Predictions of a model fitted to DFT for possibly hypothetical materials

ML-DFT-r2SCAN run on W (Pm-3n), Ba in dilute solid solution finished: impurity solution energy relative to its pure element = 7.35 eV